Estimates, from a fitted model

compound | ML-estimated formation enthalpy [eV per atom]
In4GeSe8: -0.57
Li3BaCl5: -2.41
Os2Nb: -0.11
AlLu: -0.45
PdN3: 0.64
Tm2Na6C6O15: -2.12
yttrium(III) telluride (Y2Te3): -1.61
NaKF2: -2.96
CMn2: -0.11
LiH3PN3C2O4: -1.11
indium(III) chloride (InCl3) (C2/m): -1.41
W0.0108Mg0.2042Fe0.762O: -1.82
BaY2FeO5: -3.18
KHfO2: -2.89
CeRbCs2Cl6: -2.47
HoCs2AgAs2O8 (P-3m1): -2.08